Calculated results with some random noise added

When a complex of Mo substituting for In and a F interstitial in bixbyite In2O3 in Ia-3 is calculated with approximate HSE06 (remark: Mo_In–F_i(+2) is lower with its parts further apart; F_i can rearrange into a lower defect), the stabilization energy of the pair in Mo_In(+3) + F_i(-1) → Mo_In–F_i(+2) is 0.87 eV.

When vacancy-assisted Cl on O sites (with V_O), q = +1 in quartz-type GeO2 is calculated with approximate HSE06, the migration enthalpy (along [0 0 1]) is 3.41 eV.

We ran approximate HSE06 on a nearest-neighbor pair of a Ga vacancy and Al at a Zn site in crystalline InGaZnO4, with Ga and Zn ordered in rows (remark: Al_Zn–v_Ga can rearrange into a lower defect; the host may rearrange around v_Ga(0); v_Ga can rearrange into a lower defect) and found that its binding energy with pair and constituents neutral is 1.91 eV.

We ran approximate HSE06 on the F_O-Hf_Ga complex in β-Ga2O3 in C2/m and found that its binding energy, neutral complex from neutral partners is -0.72 eV.

We ran approximate r2SCAN on interstitial Au in charge state -1 in HfO2 (monoclinic) (remark: The r2SCAN search in 96 sites also met a path whose top is at only about 1.6 eV) and found that its hopping barrier for long-range diffusion (within the (1 0 0) plane) is 2.13 eV.

When Si-site Sb with an adjacent Si vacancy carrying total charge -1 in Si (diamond-cubic) is calculated with approximate HSE06, the migration barrier (in all three dimensions) is 1.03 eV.

We ran approximate HSE06 on N occupying one O site adjacent to interstitial H in rock-salt MgO and found that its transition level above valence band (0/-2) is 6.02 eV.

We ran approximate HSE06 on the first-neighbour pair formed by the N_i defect and Mn substituting for Ga in wurtzite GaN in P63mc and found that its binding energy (positive if they attract) (Mn_Ga(+1) + N_i(+1) → Mn_Ga–N_i(+2)) is 0.6 eV.